Rough figures, taken from calculations and perturbed at random

When the complex formed by a substitutional sulfur impurity at the oxygen site and a substitutional aluminum impurity at the hafnium site in monoclinic hafnia [P21/c, No. 14] is calculated with approximate HSE06 (remark: a level of Al_Hf–S_O may be missing), the complex binding energy (neutral defects, > 0 is attractive) is 1.88 eV. When the complex formed by a substitutional yttrium impurity at the aluminum site and a substitutional titanium impurity at the aluminum site in sapphire (aluminum oxide) is calculated with approximate HSE06, the (2+/+) CTL above the VBM is -0.11 eV. We ran approximate HSE06 on the complex formed by a substitutional titanium impurity at the silicon site and a substitutional sulfur impurity at the carbon site in 4H-silicon carbide and found that its (2+/+) CTL above the VBM is 2.26 eV. When the complex formed by an oxygen monovacancy and a substitutional hafnium impurity at the indium site in cubic indium(III) oxide is calculated with approximate HSE06, the (2+/+) CTL above the VBM is 2.63 eV. We ran approximate HSE06 on Cl on O's site next to N on O's site in monoclinic ZrO2 [P21/c] (remark: the host may rearrange around Cl_O–N_O(+2)) and found that its (3+/2+) CTL above the VBM is 1.83 eV. When the complex formed by a substitutional zinc impurity at the gallium site and a substitutional magnesium impurity at the gallium site in beta-gallium(III) oxide is calculated with approximate HSE06, the complex binding energy (neutral defects, > 0 is attractive) is 0.24 eV. We ran approximate HSE06 on the complex formed by a substitutional yttrium impurity at the zirconium site and a substitutional yttrium impurity at the zirconium site in ordered Hf0.5Zr0.5O2 [Pc, No. 7] (ordered alloy) and found that its complex binding energy ((Y_Zr–Y_Zr)′′ formed from Y_Zr′ + Y_Zr′, > 0 is attractive) is -0.37 eV. We ran approximate HSE06 on Br migration by the interstitial mechanism in Si [Fd-3m] (diamond-cubic, charge +1) (remark: The program warned of excitonic_instability at the lowest form or on the highest hop, so an electronic state may not be the lowest; At the highest saddle the closed shell isn't the lowest electronic state; If the spin changes on the way, to 2 unpaired electrons, the barrier in r2SCAN in the smaller cell could be as low as 1.60 eV) and found that its ΔEm for 3D migration is 1.73 eV. We ran approximate HSE06 on the complex formed by a substitutional beryllium dopant and a substitutional beryllium dopant in carbon [Fd-3m, No. 227] and found that its (-/2-) CTL above the VBM is 1.65 eV. We ran approximate HSE06 on B on Ge's site next to a vacancy of Si in zinc-blende SiGe [F-43m] (an ordered alloy) (remark: at or just beyond a band edge in HSE06) and found that its (2-/3-) CTL below the CBM is -0.11 eV. When the complex formed by a substitutional scandium impurity at the aluminum site and a substitutional beryllium impurity at the aluminum site in 2H-aluminum nitride is calculated with approximate HSE06, the complex binding energy ((Be_Al–Sc_Al)^{×} formed from Be_Al^{×} + Sc_Al^{×}, > 0 is attractive) is 0.07 eV. When the complex formed by a substitutional yttrium impurity at the zirconium site and a substitutional nitrogen impurity at the oxygen site in zirconium orthosilicate [I41/amd, No. 141] is calculated with approximate HSE06, the complex binding energy ((N_O–Y_Zr)′′ formed from N_O′ + Y_Zr′, > 0 is attractive) is -0.69 eV. We ran approximate HSE06 on a gallium-on-arsenic antisite defect in zinc-blende gallium(III) arsenide and found that its (+/0) CTL above the VBM is 0.1 eV. We ran approximate HSE06 on the complex formed by a silicon-on-nitrogen antisite defect and a substitutional aluminum impurity at the silicon site in beta-silicon nitride [P63/m, No. 176] (remark: Al_Si–Si_N(+4) may not be converged) and found that its (4+/2+) CTL above the VBM is 0.17 eV. We ran approximate HSE06 on Mg on B's site next to interstitial H in h-BN [P63/mmc] and found that its complex binding energy (Fermi level at the valence band maximum, > 0 is attractive) is 1.06 eV. When the complex formed by an oxygen monovacancy and a substitutional zirconium impurity at the lanthanum site in hexagonal lanthana is calculated with approximate HSE06 (remark: a level of Zr_La(0) may be missing), the complex binding energy (neutral defects, > 0 is attractive) is 0.58 eV. When interstitial gold diffusion in anatase titania (+1 charge state) is calculated with approximate r²SCAN, the ΔEm for 3D migration is 0.48 eV. We ran approximate HSE06 on the complex formed by a substitutional silicon impurity at the gallium site and a substitutional magnesium impurity at the zinc site in IGZO [P2/m, No. 10] (ordered alloy) and found that its complex binding energy (Fermi level in the middle of the gap, > 0 is attractive) is -0.3 eV. When interstitial nickel diffusion in orthorhombic yttrium trifluoride (+2 charge state, unpaired electrons: 2) is calculated with approximate HSE06, the migration energy (Em) parallel to [0 1 0] is 1.93 eV. When the complex formed by a sodium interstitial defect and a substitutional zirconium impurity at the silicon site in quartz (silicon dioxide) [P3221, No. 154] is calculated with approximate HSE06 (remark: the host may rearrange around Zr_Si–Na_i(-1); the host may rearrange around Na_i(-1)), the complex binding energy (Fermi level at the conduction band minimum, > 0 is attractive) is 0.94 eV.